Crystal; Space group; Case; Theory; Remark; Result
CuRe on ZrO2; -; -; ML-r2SCAN meta-GGA; "a learned potential made the glass; this method failed a lab check"; metal gate effective work function 4.1 eV
Pd2Ge contact to InAlP2(110); -; -; ML-r2SCAN with HSE06 band edges; this method failed a lab check; n-type Schottky barrier height 1.2 eV
monoclinic HfS3(001)/hexagonal NiAs(10-10); -; -; ML-r2SCAN+rVV10; this method failed a lab check; work of separation (WoS) 0.3 J m⁻²
ScGeBO5; P21/c; Eu on Sc's site; ML-r2SCAN with HSE06 band edges; further charges may be stable; trap level Et − Ev (0/-) 4.4 eV
Sb41Te40Si19 glass; -; -; ML-r2SCAN+rVV10; a learned potential made the glass; elastic modulus (E) 24 GPa
P63/mmc Os(10-10) on Fm-3m SnTe(100), fit 3; -; -; ML-r2SCAN+rVV10; this method failed a lab check; work of separation (WoS) 2.6 J m⁻²
ordered Ba0.5Ca0.5RhIn2 (111); Amm2, #38; -; ML-r2SCAN meta-GGA; -; E_surf 0.8 J m⁻²
Gd3Pa2MnPbO12; P-1, #2; -; ML-r2SCAN meta-GGA; -; r2SCAN electronic dielectric constant 5.2
ZnO-SiO2-WO3 glass (molar ratio 67:21:12); -; -; ML-r2SCAN+rVV10; a learned potential made the glass; mass per unit volume 5.1 g/cm^3
Mg(ClO4)2 (magnesium perchlorate); R-3, #148; -; ML-r2SCAN+rVV10; -; average electron effective mass 0.6 m_0
Ni44Ti42Nb14 glass; -; -; ML-r2SCAN meta-GGA; "a learned potential made the glass; the modulus is about 15% above a fully relaxed glass's"; elastic modulus (E) 109 GPa
MgHgSi2P4; I-4; Li on Mg's site; ML-r2SCAN with HSE06 band edges; further charges may be stable; trap level Et − Ev (+/0) 0.1 eV
BaCu2Ge2; I4/mmm; -; ML-PBEsol with spin–orbit coupling; -; bulk resistivity at room temperature 21 μΩ cm
BiGaS3; R3c; neutral S vacancy, S-rich; ML-r2SCAN meta-GGA; -; formation enthalpy 1.9 eV
SrCuSnO4; Pnma; (100) surface; ML-r2SCAN+U; -; E_surf 1.1 J m⁻²
amorphous SiO2/HfO2 gate stack with 75% Sm–25% Ag oxide dipole layer; -; -; ML-r2SCAN meta-GGA; "a learned potential made the glass; this method failed a lab check; the HfO2 is largely crystalline"; threshold-voltage change (ΔVTH) -0.74 V
Mg2SiS4; Pnma, #62; N incorporated on the S sublattice (NS); ML-r2SCAN with HSE06 band edges; further charges may be stable; trap level Et − Ev (0/-) 0.8 eV
Al2BC; C2/m, #12; -; ML-r2SCAN+rVV10; -; Drude plasma energy ħΩ_p 4.5 eV
YRu2Al2B (001); P4/mmm, #123; -; ML-r2SCAN meta-GGA; -; WF 3.0 eV
Cu(001) on CuAlO2(01−12) (delafossite structure); -; -; ML-r2SCAN+rVV10 with HSE06 band edges; -; n-type Schottky barrier height 1.6 eV
Rh5PdGa6; Immm, #71; neutral vacant Pd site (VPd), Pd-rich; ML-r2SCAN meta-GGA; -; formation enthalpy 0.7 eV
PbPr2Si2S8; Cc, #9; Al incorporated on the Pb sublattice (AlPb); ML-r2SCAN+rVV10 with HSE06 band edges; "further charges may be stable; 4f levels left out"; trap level Et − Ev (0/-) 2.5 eV
SiS homobilayer; -; -; ML-r2SCAN+rVV10; this method failed a lab check; reversible work of separation per unit interface area 0.28 J m⁻²
SrAl2O4 (strontium aluminate); P21, #4; Cl incorporated on the O sublattice (ClO), at the chemical potential limit most favorable to the defect; ML-r2SCAN with HSE06 band edges; further charges may be stable; E_form (EF at midgap) 1.2 eV
crystalline BeCr on Al2O3; -; -; ML-r2SCAN meta-GGA; "a learned potential made the glass; this method failed a lab check"; metal gate effective work function 4.1 eV
Ba8SrMg2; C2/m; -; ML-r2SCAN meta-GGA; -; Drude plasma energy ħΩ_p 1.3 eV
C5H8SmF3N2; P21/m, #11; -; ML-r2SCAN+rVV10; -; mh 3 m_0
tetragonal MoB(001)/monoclinic HfO2(11-1); -; -; ML-r2SCAN+rVV10; this method failed a lab check; work of separation (WoS) 1.5 J m⁻²
film of tetragonal CaWO4(001) on SnSe(010) [Cmcm]; -; -; ML-r2SCAN+rVV10 with HSE06 band edges; -; barrier height for holes going from CaWO4 to SnSe -4.2 eV
ordered BaHf0.25Ti0.75O3; I4mm, #107; O vacancy diffusion, ion charge: -2, path: the easiest; ML-HSE06 on a learned potential's paths; -; Em 0.6 eV
K2NaCr3NiF18; P21; -; ML-HSE06 hybrid DFT; -; electronic contribution to the dielectric constant 2.3
ScPd2Sn2 (01-12); P-3m1, #164; -; ML-r2SCAN+rVV10; -; WF 4.3 eV